triclinic C20H18N4O4 (P-1)
functional: ML-r2SCAN+rVV10
mean electron mass: 6 electron masses

triclinic RbPH (P1)
functional: ML-DFT-r2SCAN
mean electron mass: 0.6 electron masses

MnTiN2 (Pna21)
functional: ML-DFT-r2SCAN
mean electron mass: 1.6 electron masses

orthorhombic Li2Mn2AlTlSe5 (C222)
functional: ML-DFT-r2SCAN
mean electron mass: 1.6 electron masses